ML estimates for real and hypothetical materials (not calculations):

compound & symmetry & method & real part of the dielectric function at 633 nm \\
\hline
Sr₂Ca₂Al₁₇Pb₂ & P2/m & ML-r²SCAN & -14 \\